Rh(100)/1L-PtSe₂ / ML-r2SCAN+rVV10 with HSE06 band edges (remark: this method failed a lab check) / Φ_Bn: 1.12 eV
Re(0001)/1L-GaSe / ML-r2SCAN+rVV10 with HSE06 band edges (remark: this method failed a lab check) / Φ_Bn: 0.74 eV
Zr(0001)/1L-MoSSe (S side down) / ML-r2SCAN+rVV10 with HSE06 band edges (remark: this method failed a lab check) / Φ_Bn: 0.74 eV
TaS₂/1L-phosphorene / ML-r2SCAN+rVV10 with HSE06 band edges (remark: this method failed a lab check) / Φ_Bn: 1.36 eV
Pd(111)/1L-GaTe / ML-r2SCAN+rVV10 with HSE06 band edges (remark: this method failed a lab check) / Φ_Bn: 0.97 eV
monolayer MoSe2 on HfN(100) / ML-r2SCAN+rVV10 with HSE06 band edges (remark: this method failed a lab check) / Φ_Bn: 0.45 eV
MoSi₂(110)/1L-α-In₂Se₃ (tetrahedral In down) / ML-r2SCAN+rVV10 with HSE06 band edges (remark: this method failed a lab check) / Φ_Bn: 0.15 eV
HfSiS/1L-WSSe (S side down) / ML-r2SCAN+rVV10 with HSE06 band edges (remark: this method failed a lab check) / Φ_Bn: 0.79 eV
monolayer Bi2Se3 on RuAl(110) / ML-r2SCAN+rVV10 with HSE06 band edges (remark: this method failed a lab check) / Φ_Bn: -0.51 eV
monolayer PtS2 on Au(100) / ML-r2SCAN+rVV10 with HSE06 band edges (remark: this method failed a lab check) / Φ_Bn: 0.91 eV
monolayer GaTe on Pd(100) / ML-r2SCAN+rVV10 with HSE06 band edges (remark: this method failed a lab check) / Φ_Bn: 0.98 eV
monolayer SnS2 on Os(0001) / ML-r2SCAN+rVV10 with HSE06 band edges (remark: this method failed a lab check) / Φ_Bn: 0.76 eV